## Mo7La in Pm-3
ML-DFT (r2SCAN) results
intrinsic resistivity at 300 K: 58 μΩ-cm

## Ca2NiO3Br in P3m1
ML-DFT (PBEsol) results
intrinsic resistivity at 300 K: 73 μΩ-cm

## Sm₇Cd₃Pd₆ in #48
ML-DFT (PBEsol) results
intrinsic resistivity at 300 K: 87 μΩ-cm

## Ca₂BiIrO₆ in #148
ML-DFT (r2SCAN) results
intrinsic resistivity at 300 K: 106 μΩ-cm

## La₆Al₄ZnFe₂Ag₂ in #123
ML-DFT (r2SCAN) results
intrinsic resistivity at 300 K: 110 μΩ-cm

## Rh₂CoIn in #139
ML-DFT (PBEsol) results
intrinsic resistivity at 300 K: 9.5 μΩ-cm

## Ba₆Sr₄Se₅O₄ in #6
ML-DFT (r2SCAN) results
intrinsic resistivity at 300 K: 76 μΩ-cm

## Ca3Mg7Al2 in R-3m
ML-DFT (PBEsol) results
intrinsic resistivity at 300 K: 18.0 μΩ-cm

## Sr₂Ag₂Ge in #15
ML-DFT (r2SCAN) results
intrinsic resistivity at 300 K: 70 μΩ-cm

## Mg₂AgZn in #8
ML-DFT (r2SCAN) results
intrinsic resistivity at 300 K: 6.2 μΩ-cm

## Hf₆V₄GeB₂Se₁₂ in #221
ML-DFT (r2SCAN) results
intrinsic resistivity at 300 K: 103 μΩ-cm

## HfV₂Ni₃Au in #99
ML-PBEsol with spin–orbit coupling results
intrinsic resistivity at 300 K: 45.9 μΩ-cm

## LiRu₂B₂ in #38
ML-DFT (r2SCAN) results
intrinsic resistivity at 300 K: 15.9 μΩ-cm

## V9CON7 in P-6m2
ML-DFT (r2SCAN) results
intrinsic resistivity at 300 K: 13.3 μΩ-cm

## AuZn in #11
ML-DFT (PBEsol) results
intrinsic resistivity at 300 K: 7.8 μΩ-cm

## MnP-type RhGe
ML-DFT (r2SCAN) results
intrinsic resistivity at 300 K: 41.0 μΩ-cm

## La2Sc3Nb15C9N6 in P1
ML-DFT (r2SCAN) results
intrinsic resistivity at 300 K: 73 μΩ-cm

## ScZr in #63
ML-DFT (r2SCAN) results
intrinsic resistivity at 300 K: 65 μΩ-cm

## Ta3VIn3CuNi24 in P42/nnm
ML-DFT (PBEsol) results
intrinsic resistivity at 300 K: 31.9 μΩ-cm

## Mg₂Rh₂Si in #71
ML-DFT (r2SCAN) results
intrinsic resistivity at 300 K: 11.1 μΩ-cm

## Th₇Si₃Sn₇C₂ in #62
ML-PBEsol with spin–orbit coupling results
intrinsic resistivity at 300 K: 90 μΩ-cm

## Ni5Ir in P-62m
ML-DFT (PBEsol) results
intrinsic resistivity at 300 K: 14.1 μΩ-cm

## Hf₃Ga₃Te₄N₂ in #166
ML-DFT (r2SCAN) results
intrinsic resistivity at 300 K: 72 μΩ-cm

## SmPd5Ag4 in Cmmm
ML-DFT (r2SCAN) results
intrinsic resistivity at 300 K: 6.8 μΩ-cm

## Ta₂SnIrPd₄ in #225
ML-DFT (PBEsol) results
intrinsic resistivity at 300 K: 94 μΩ-cm

## Sr₃Hf₂Si₄Ni₃Au₂ in #12
ML-DFT (r2SCAN) results
intrinsic resistivity at 300 K: 50 μΩ-cm

## Th₃MnSi₅ in #191
ML-DFT (r2SCAN) results
intrinsic resistivity at 300 K: 70 μΩ-cm

## Hf2TaC3 in C2/m
ML-DFT (r2SCAN) results
intrinsic resistivity at 300 K: 15.6 μΩ-cm

## YAu₃B₂ in #191
ML-DFT (r2SCAN) results
intrinsic resistivity at 300 K: 38.4 μΩ-cm

## Ce2Ho2TeC5 in C2/c
ML-DFT (PBEsol) results
intrinsic resistivity at 300 K: 112 μΩ-cm

## NdRhP₂ in #71
ML-DFT (r2SCAN) results
intrinsic resistivity at 300 K: 52 μΩ-cm

## Co₂B in #140
ML-DFT (PBEsol) results
intrinsic resistivity at 300 K: 15.4 μΩ-cm